A fitted model's guesses for known or invented materials (not simulated directly):

At the ML-r2SCAN level, Al3VO7 (R3) shows a modulus of rigidity of 90 GPa.

At the ML-r2SCAN level, intermetallic Sc$_4$PdCu$_2$Ga (#166) shows a modulus of rigidity of 43.1 GPa.